Machine-learning estimates, not calculations

With surrogate HSE06, we obtain for the nearest-neighbour configuration of Na on the Zr sublattice and a single Cl atom replacing O in monoclinic ZrO2 a complex binding energy for total charge +2 of 1.48 eV.

With ML-HSE06, we obtain for Mg substituting for Si and a single Cl interstitial on neighbouring sites in diamond cubic Si (Fd-3m) an energy released by the reaction Mg_Si(-1) + Cl_i(+1) → Mg_Si–Cl_i(0) of 1.58 eV.